Estimates for ideal, clean interfaces

[ML-predicted r²SCAN+rVV10] V₃S (101)/TaB₂ (0001) stack: work per unit area to separate the interface into two free surfaces = 4.24 J m-2
[ML-predicted r²SCAN+rVV10] MnF₂ (110)/RuIn₃ (101) stack: work per unit area to separate the interface into two free surfaces = 0.98 J m-2
[ML-predicted r²SCAN+rVV10] Ta₂Ni (110)/Ge₂ON₂ (110) stack (remark: this method failed a lab check: work of separation): work per unit area to separate the interface into two free surfaces = 3.78 J m-2
[ML-predicted r²SCAN+rVV10] CsPbF₃ (100)/FeF₂ (110) stack: work per unit area to separate the interface into two free surfaces = 0.6 J m-2
[ML-predicted r²SCAN+rVV10] TaSb₂ (20-1)/ScAl₃ (100) stack: work per unit area to separate the interface into two free surfaces = 1.67 J m-2
[ML-predicted r²SCAN+rVV10] NiB (111)/Rh (110) stack: work per unit area to separate the interface into two free surfaces = 4.27 J m-2
[ML-predicted r²SCAN+rVV10] K (100)/Ti₆Ge₅ (010) stack: work per unit area to separate the interface into two free surfaces = 1 J m-2
[ML-predicted r²SCAN+rVV10] CsAgO (110)/CsF (100) stack: work per unit area to separate the interface into two free surfaces = 0.23 J m-2